Predictions of a model fitted to DFT for real and hypothetical materials:

Task: estimate the ML-r2SCAN with HSE06 band edges result for PdAs2 in contact with diamond(111) (remark: this method failed a lab check).
Answer: n-type barrier height 4.05 eV

Task: estimate the ML-r2SCAN with HSE06 band edges result for Pt5Ga3 in contact with 6H-SiC(000-1) (remark: this method failed a lab check).
Answer: n-type barrier height 0.89 eV

Q: What does ML-r2SCAN with HSE06 band edges give for YB12 on Si(001), with segregated Y (remark: this method failed a lab check)?
A: The n-type barrier height is 0.25 eV.

Q: What does ML-r2SCAN with HSE06 band edges give for MoAl5 in contact with Si(110), with interfacial Ti (remark: this method failed a lab check)?
A: The n-type barrier height is 0.43 eV.

Task: estimate the ML-r2SCAN with HSE06 band edges result for NiAs2 in contact with InAs(001) (remark: this method failed a lab check).
Answer: n-type barrier height -0.24 eV

Task: estimate the ML-r2SCAN with HSE06 band edges result for C49-TiSi2 in contact with α-Ga2O3(0001) (remark: this method failed a lab check).
Answer: n-type barrier height 0.23 eV

Q: What does ML-r2SCAN with HSE06 band edges give for La3Sn7 in contact with Ge(110) (remark: this method failed a lab check)?
A: The n-type barrier height is 0.63 eV.

Task: estimate the ML-r2SCAN with HSE06 band edges result for RhTe in contact with 3C-SiC(001) (remark: this method failed a lab check).
Answer: n-type barrier height 0.56 eV